Predictions of a model fitted to DFT (not first-principles results)

Formula  Space group  Method  Elastic modulus c12 [GPa]
CoTaTi2C2  P6_3/mmc  ML-r2SCAN  132
Co10Ni5As18Ru15Se12  Pmn2_1  ML-r2SCAN  95
Bi2Zr15Lu4SbTe25  Pm  ML-r2SCAN+rVV10  37
Ir4In7NbSr20  Cmmm  ML-r2SCAN  17
Ba3Te2O9  R-3m  ML-r2SCAN  59
ordered Mg2In2.5Al0.5  P4/m  ML-r2SCAN  36
RbAsF6  R-3  ML-r2SCAN  10
CH3CsN2Se  P2_12_12_1  ML-r2SCAN+rVV10  11
Sn6La2Sr  P6/mmm  ML-r2SCAN  46
Ta4Fe13Te4RuRh3  F-43m  ML-r2SCAN  104
PaSi2  P4/nmm  ML-r2SCAN  91
Al4InS7  Cm  ML-r2SCAN+rVV10  19
Tl2TeI6  Fm-3m  ML-r2SCAN+rVV10  11
TmKSiS4  P2_12_12_1  ML-r2SCAN+rVV10  17
GaPd3  Fmmm  ML-r2SCAN  145
Ir4LaSr2Ge3  P-4m2  ML-r2SCAN  90
Cu7Ge3Sb3Se6  P4/mmm  ML-r2SCAN  50
ZrTaSi  Fd-3m  ML-r2SCAN  145
ordered Hf0.5Ti0.5Tc2  R3m  ML-r2SCAN  207
RuPtGeAl  C2/m  ML-r2SCAN  161
SrCa2N2  P2_1/c  ML-r2SCAN  47
IrMn3Li2S8  R-3m  ML-r2SCAN  50
Ba2NI  R-3m  ML-r2SCAN+rVV10  25
RhBi2Ag8In2Mg6  R-3m  ML-r2SCAN  56
Ir5Co4  I4/mmm  ML-r2SCAN  124
Ta8Ti3Mn3Ag2S28  P2/m  ML-r2SCAN+rVV10  32
Al2BaO4  Cmcm  ML-r2SCAN  81
Sr8Ni18GeBi2Ir3  Pm  ML-r2SCAN  54
NiSb2S4  Fd-3m  ML-r2SCAN  50
Ti2Mn2Rh2InIr  P-4m2  ML-r2SCAN  79
C3H6N7NaO2  C2/c  ML-r2SCAN+rVV10  17
Au4Bi8InMg4Y3  R3  ML-r2SCAN  42